Surrogate-model predictions

With ML-estimated r²SCAN+rVV10, we obtain for the Au (111)–SnO2-terminated BaSnO3 (001) (cubic perovskite type) interface (remark: this method failed a lab check: a work of adhesion's change between two substrates) an ideal work of separation (W_sep) of 0.99 J m⁻².
Calculations on chalcopyrite CuBS2 (103) with a fcc Ag (111) overlayer with ML-estimated r²SCAN+rVV10 (remark: this method failed a lab check: work of separation) yield a separation work of 0.93 J m⁻².
With ML-estimated r²SCAN+rVV10, we obtain for Fd-3m LaPt2(100) on P21/m ZrTe3(001) a separation work of 1.59 J m⁻².
With ML-estimated r²SCAN+rVV10, we obtain for rock-salt KH (110) with a cubic ScSb (100) overlayer (remark: this method failed a lab check: work of separation) a separation work of 0.56 J m⁻².
With ML-estimated r²SCAN+rVV10, we obtain for hexagonal AlN (10-10) with an orthorhombic CaSO4 (001) overlayer a separation work of 0.78 J m⁻².
Calculations on tetragonal HfH2 (101) with a cubic TiC (100) overlayer with ML-estimated r²SCAN+rVV10 yield a separation work of 2.56 J m⁻².
Calculations on orthorhombic Rb2PtS2 (001) with a monoclinic MgWO4 (110) overlayer with ML-estimated r²SCAN+rVV10 yield a separation work of 0.59 J m⁻².
With ML-estimated r²SCAN+rVV10, we obtain for hexagonal Pm (0001) with a MoSi2-type TaNi2 (112) overlayer a separation work of 3.67 J m⁻².
Calculations on the Tl (0001)–V-terminated SrVO3 (001) (cubic perovskite type) interface with ML-estimated r²SCAN+rVV10 (remark: this method has passed no lab check, and failed one on pairs that react) yield an ideal work of separation (W_sep) of 0.7 J m⁻².
With ML-estimated r²SCAN+rVV10, we obtain for Ce(111) on N-ended Ta2N(11−21) (ε-Fe2N structure) (remark: this method has passed no lab check, and failed one on pairs that react) an ideal work of separation (W_sep) of 3.12 J m⁻².
With ML-estimated r²SCAN+rVV10, we obtain for bcc Cs (100) with a B2 TbMg (100) overlayer a separation work of 0.6 J m⁻².
With ML-estimated r²SCAN+rVV10, we obtain for cubic SiC2N4 (100) with a rhombohedral KLaTe2 (10-14) overlayer a separation work of 0.52 J m⁻².